A fitted model's guesses for known or invented materials (not calculations).

Calculations on the (100) face of tetragonal Li$_{9}$Ca$_{2}$AlNF$_{13}$ in I4/mmm with ML-r2SCAN+rVV10 yield a specific surface energy of 0.71 J/m^2.

With ML-r2SCAN+rVV10, we obtain for I-42d ZnSnP2(110) on Cmcm Ta3N5(110), fit 3 (remark: this method failed a lab check) an ideal work of separation of 1.05 J/m^2.

Calculations on paired Ga-on-Sc and Sc-on-Ga antisites in tetragonal Sc$_{4}$IrGa$_{3}$ in P4/mmm (charge: 0) with ML-r²SCAN yield a formation energy of a close antisite pair of 1.45 eV.

With ML-r²SCAN, we obtain for monoclinic SrSn$_{2}$O$_{3}$ in C2 (remark: without LO-TO splitting) a highest phonon wavenumber at q = 0 (without LO–TO splitting) of 622 cm-1.